Estimated by a model fitted to DFT

| Crystal | Space group | System | Method | Binding energy for all-neutral constituents [eV] |
|---|---|---|---|---|
| monoclinic HfO2 | P21/c | nearest-neighbour pair of Lu at a site normally held by Hf and the P_Hf substitutional defect | ML-predicted HSE06 | 4.27 |